Estimates for ideal, clean interfaces

[ML-r2SCAN+rVV10] La (111) in contact with TiSi2 (111) (C54 structure) (remark: this method has passed no lab check, and failed one on pairs that react): work of separation = 2.6 J/m²
[ML-r2SCAN+rVV10] Pm-3m MgAu(111) on P-3m1 Ni2In3(10-10): work of separation = 2.2 J/m²
[ML-r2SCAN+rVV10] TaN (11-20) (P-6m2)/orthorhombic BaTiO3 (100) interface (remark: this method failed a lab check: work of separation): work of separation = 3.1 J/m²
[ML-r2SCAN+rVV10] KF (100)/SiSe2 (010) interface: work of separation = 0.2 J/m²
[ML-r2SCAN+rVV10] TaO2 (100)/AlAsO4 (0001) interface (remark: this method failed a lab check: work of separation): work of separation = 1.6 J/m²
[ML-r2SCAN+rVV10] Pt (001) in contact with W2B (101) (CuAl2 type) (remark: this method has passed no lab check, and failed one on pairs that react): work of separation = 5.7 J/m²
[ML-r2SCAN+rVV10] ScNi2 (100)/Cs2HgO2 (001) interface (remark: this method failed a lab check: work of separation): work of separation = 1.2 J/m²
[ML-r2SCAN+rVV10] Ir3Si4 (100)/LaOS (110) interface (remark: this method failed a lab check: work of separation): work of separation = 2.2 J/m²
[ML-r2SCAN+rVV10] Fm-3m Ni(110) on I4/mcm Zr2Ni(101): work of separation = 4.5 J/m²
[ML-r2SCAN+rVV10] Hf2Te (001)/InSe (0001) (P6_3/mmc) interface (remark: this method failed a lab check: work of separation): work of separation = 0.5 J/m²
[ML-r2SCAN+rVV10] Pnma Bi2S3(100) on P42/mnm SnO2(110): work of separation = 0.5 J/m²
[ML-r2SCAN+rVV10] LuRh2 (111)/Co2MnSi (111) interface: work of separation = 4.2 J/m²